None of the values below was calculated or measured; each is a machine-learned estimate of what the named method would yield. Some random noise has been added.

The binding energy (positive if they attract) (between neutral defects) for substitutional S on the N site paired with substitutional Pt on the Al site in wurtzite aluminum nitride (No. 186), according to ML-estimated HSE06 hybrid DFT, is 2.1 eV.
What does ML-estimated HSE06 hybrid DFT give for the neutral binding energy (referenced to the two isolated neutral defects, positive if pairing is favoured) of the nearest-neighbour configuration of an extra Mn atom on the monolayer and the O adatom in single-layer MoTe2? about 0.7 eV.
ML-estimated HSE06 hybrid DFT neutral complex binding energy for Se on the S sublattice paired with one Co atom in place of a host Mo atom at nearest-neighbour distance in single-layer MoS2: 0.62 eV.
Applied to the (H_N + Zr_i) complex in aluminum nitride, ML-estimated HSE06 hybrid DFT gives the binding energy of the complex (neutral defects, isolated defects minus complex) as about 2.09 eV.
Result for an Al-site vacancy complexed with a substitutional F impurity at the As site (V_Al–F_As) in zincblende aluminium arsenide (F-43m, No. 216), ML-estimated HSE06 hybrid DFT level, binding energy for neutral defects (positive means attraction): 3.5 eV.
The ML-estimated HSE06 hybrid DFT functional places the binding energy (positive if they attract) (between neutral defects) for a C–Cd defect pair (C_O–Cd_Hf) in HfO2 (Pca21, no. 29) at about 2.1 eV.
The ML-estimated HSE06 hybrid DFT binding energy of the complex (> 0 is attractive) for neutral pair from neutral constituents for the palladium–ruthenium complex (Pd_i–Ru_Sc) in cubic scandium oxide (Ia-3) is 0.9 eV.
According to ML-estimated HSE06 hybrid DFT, the pair binding energy for neutral defects (> 0 is attractive) for silicon-site palladium paired with an oxygen vacancy in zircon (ZrSiO4) equals about 5.5 eV.
Going by ML-estimated HSE06 hybrid DFT, the association energy (energy released on pairing, with all species neutral) for Ge substituting for W as a nearest neighbour of Br occupying one S site in single-layer WS2 should be about 2.7 eV.
If you need the binding energy E<sub>b</sub> (neutral defects, positive = bound) for a pair made of an O vacancy and an Y-for-La substitution in hexagonal lanthanum sesquioxide (P-3m1), ML-estimated HSE06 hybrid DFT gives 0.3 eV.
The E_bind for neutral pair from neutral constituents (> 0 is attractive) that ML-estimated HSE06 hybrid DFT assigns to Ga on W's site next to interstitial Li in 2H-WS2 (P63/mmc) is about 1.1 eV.
For the binding energy (positive if they attract) (between neutral defects) for interstitial Na next to interstitial W in HfSiO4 (I41/amd), the ML-estimated HSE06 hybrid DFT value is 0.56 eV.
At the ML-estimated HSE06 hybrid DFT level, the pair binding energy for neutral pair from neutral constituents (isolated defects minus complex) for a pair made of B replacing N and C replacing O in sinoite (Si2N2O) is 2.69 eV.
